According to ML-r2SCAN, CrGaLa2O6 (P2_1/c) has a real part of the refractive index of 2.25.
According to ML-HSE06, CeClEr3F5O6P (P2_12_12_1) has a real part of the refractive index of 1.78.
At the ML-r2SCAN and HSE06 level, C3GdNa3O9 (Ama2) shows a real part of the refractive index of 1.575.
At the ML-r2SCAN and r2SCAN+rVV10 level, Ag2BaSe4Si (I222) shows a real part of the refractive index of 2.56.
According to ML-r2SCAN, Al4In4O15SrTi (Cmmm) has a real part of the refractive index of 1.96.
At the ML-r2SCAN+U, of the electrons alone, at long wavelengths level, MoO6Te (R-3) shows a real part of the refractive index of 2.50.
At the ML-HSE06 level, B4BiO12Sc3 (R32) shows a real part of the refractive index of 1.91.
At the ML-r2SCAN level, C5H5O2N3 (I-4) shows a real part of the refractive index of 1.68.
According to ML-HSE06, CrHoO6Te (P-31c) has a real part of the refractive index of 1.95.
At the ML-PBEsol+U, on the structure from r2SCAN, of the electrons alone, at long wavelengths level, AlScSe5Zn2 (R3m) shows a real part of the refractive index of 2.72.
According to ML-HSE06, Na2Ni3(PO4)2(OH)2 (C2/m) has a real part of the refractive index of 1.70.
At the ML-HSE06, of the electrons alone, at long wavelengths level, Ba2N3Sb (Cmc2_1) shows a real part of the refractive index of 2.31.
At the ML-r2SCAN and r2SCAN+rVV10 level, Sc2Se4Sr (I-42d) shows a real part of the refractive index of 2.87.
At the ML-r2SCAN level, O2Sb (Pmc2_1) shows a real part of the refractive index of 2.17.
According to ML-HSE06, Tb2Co(SO4)2(RuO3)2 (P-1) has a real part of the refractive index of 1.94.
According to ML-r2SCAN, In4S12Sn3 (P-1) has a real part of the refractive index of 2.62.
According to ML-r2SCAN, of the electrons alone, at long wavelengths, MgO4Y2 (Pnma) has a real part of the refractive index of 1.88.
At the ML-r2SCAN level, As2BaMn2 (Pnma) shows a real part of the refractive index of 3.23.
At the ML-r2SCAN level, CaGa3LaO7 (Cmm2) shows a real part of the refractive index of 1.87.
According to ML-HSE06, CsF4I (Immm) has a real part of the refractive index of 1.518.
According to ML-HSE06, N2S2Sn (C2/m) has a real part of the refractive index of 2.05.
According to ML-r2SCAN and HSE06, EuHCl (P4/nmm) has a real part of the refractive index of 2.00.
According to ML-r2SCAN and r2SCAN+rVV10, O6Se5 (P4/nbm) has a real part of the refractive index of 2.11.
At the ML-r2SCAN+U and HSE06 level, B2Eu2FeO6 (P-1) shows a real part of the refractive index of 1.89.